Values estimated by a neural network (not calculations)

We ran ML-HSE06 + SOC on an Al$_{0.6875}$Ga$_{0.3125}$As$_{0.5}$Sb$_{0.5}$/Al$_{0.3125}$Ga$_{0.6875}$P$_{0.6875}$Sb$_{0.3125}$ heterostructure, coherently strained to (001)-oriented InP (remark: this method failed a lab check) and found that its ΔE$_{v}$ (Al$_{0.6875}$Ga$_{0.3125}$As$_{0.5}$Sb$_{0.5}$ relative to Al$_{0.3125}$Ga$_{0.6875}$P$_{0.6875}$Sb$_{0.3125}$) is -0.07 eV.
We ran ML-HSE06 + SOC on a Si$_{0.9375}$Ge$_{0.03125}$Sn$_{0.03125}$/Si$_{1-x}$Ge$_{x}$ (x = 0.1875) heterostructure, coherently strained to (001)-oriented Si$_{0.5}$Ge$_{0.5}$ (remark: this method failed a lab check) and found that its ΔE$_{v}$ (Si$_{0.9375}$Ge$_{0.03125}$Sn$_{0.03125}$ relative to Si$_{0.8125}$Ge$_{0.1875}$) is -0.04 eV.
When the Ta(111)/PbI$_{2}$ monolayer contact is calculated with ML-r2SCAN+rVV10 with HSE06 band edges (remark: this method failed a lab check), the Φ$_{Bn}$ is -0.10 eV.
We ran ML-r²SCAN on Zn$_{3}$CoTi$_{4}$ (P4/mmm) and found that its estimated band gap is 0.00 eV.
When the CoAl(110)/NbC(001) interface is calculated with ML-r2SCAN+rVV10 (remark: this method failed a lab check), the interfacial cleavage energy is 2.65 J/m^2.
We ran ML-r²SCAN on the (01-11) surface of CaZn3S4 (P3m1) and found that its ionisation energy is 5.53 eV.
When Ga$_{2}$Te$_{5}$(1 0 1) (I4/m) (from the bulk band edges) is calculated with ML-r2SCAN+rVV10, the ionisation energy is 5.43 eV.
We ran ML-r2SCAN+rVV10 on Pnma GeSe(100) on R-3 MgPSe3(0001) (remark: this method failed a lab check) and found that its work of separation (WoS) is 0.27 J/m^2.
When Nb3Pt (Cm) is calculated with ML-r2SCAN, from the Fermi surface, the average Drude plasma frequency is 3.66 eV.
We ran ML-r²SCAN on Cu$_{8}$Sn (Cmmm) and found that its estimated band gap is 0.00 eV.
When Bi$_{2}$O$_{5}$P (C2/c) is calculated with ML-r2SCAN+rVV10, the K$_{0}$ is 69 GPa.
We ran ML-r2SCAN+rVV10 with HSE06 band edges on Pna21 MgGeN2(010) on Cmce Bi2TeO6(010) and found that its ΔE$_{v}$ (MgGeN$_{2}$ relative to Bi$_{2}$TeO$_{6}$) is 0.40 eV.
When the (20-23) surface of LuCdAsSe (P63mc) is calculated with ML-r2SCAN+rVV10, the surface energy γ is 0.81 J/m^2.
We ran ML-r2SCAN with HSE06 band edges on Ti5Si3 on ZnO(000-1) (remark: this method failed a lab check) and found that its Φ$_{Bn}$ is 0.14 eV.
When Be$_{3}$Cd$_{2}$Se$_{4}$O(1 1 0) (P1) is calculated with ML-r2SCAN+rVV10, the surface energy γ is 0.56 J/m^2.
When HfTi3O8 (I-42m) is calculated with ML-r²SCAN, the CBM effective mass is 2.41 m_0.
When La5Si2Bi (I4/mcm) is calculated with ML-r²SCAN, the enthalpy of formation is -0.78 eV per atom.
We ran an ML model of the study of adsorption in HSE06+D4 (starting from r2SCAN+rVV10's structures) on Sn$_{5}$Ni$_{11}$(1 1 0) (Pm$\bar{3}$m) and found that its HSE06-D4 E$_{ad}$ of H is -1.01 eV.
When a-Fe$_{0.6}$Co$_{0.26}$Nb$_{0.06}$B$_{0.08}$ is calculated with ML-r²SCAN (remark: a learned potential made the glass; the modulus is about 15% above a fully relaxed glass's), the elastic modulus (E) is 155 GPa.
When MnAcTeO$_{6}$(1 1 $\bar{1}$) (Cc) is calculated with ML-r2SCAN+U, the ionisation energy is 5.40 eV.
When a bilayer of CuC$_{2}$NH$_{2}$Br is calculated with ML-r2SCAN+rVV10 (remark: this method failed a lab check), the reversible work of separation per unit interface area is 0.269 J/m^2.
We ran ML-r²SCAN on Y$_{4}$K$_{5}$Ge$_{4}$O$_{16}$F (I$\bar{4}$) and found that its ε$_{∞}$ is 3.22.
When TiZr$_{3}$MgO$_{8}$ (P$\bar{1}$) is calculated with ML-PBEsol+U, the static relative permittivity is 18.4.
When melt-quenched amorphous Sr$_{0.74}$Ga$_{0.26}$O$_{1.13}$ is calculated with ML-r2SCAN+rVV10 (remark: a learned potential made the glass), the energy of formation ΔE$_{f}$ is -2.78 eV per atom.
We ran ML-HSE on a substitutional Zr impurity at the Al site in AlSr$_{2}$BaO$_{4}$F (I4/mcm) (remark: further charges may be stable) and found that its (1+/0) thermodynamic transition level above the valence band edge is 5.11 eV.
We ran ML-r²SCAN on Zn$_{2}$Zr$_{3}$Ac (Cmcm) and found that its K$_{0}$ is 72 GPa.
When an OsO$_{2}$/diamond(111) Schottky contact is calculated with ML-r2SCAN with HSE06 band edges (remark: this method failed a lab check), the Φ$_{Bn}$ is 4.12 eV.
When the (100) surface of Mg4B6O13 (I-43m) is calculated with an ML model of the study of adsorption in HSE06 (starting from r2SCAN's structures), the adsorption energy E$_{ads}$ of H at the HSE06 level is 0.70 eV.
When a hexagonal Cr$_{2}$AlC(0001) contact on cubic LiCl(100) is calculated with ML-r2SCAN+rVV10 with HSE06 band edges (remark: this method failed a lab check), the Φ$_{Bn}$ is 2.76 eV.
When Hf8PtIr3 (P4/mmm) is calculated with ML-r²SCAN, the estimated band gap is 0.00 eV.
When Na$_{2}$SnN$_{6}$H$_{12}$ (R$\bar{3}$) is calculated with ML-r²SCAN, the shear modulus μ is 7.9 GPa.
We ran ML-r²SCAN on amorphous Si66Ta20Sc14 oxide (remark: a learned potential made the glass) and found that its per-atom formation energy is -3.01 eV per atom.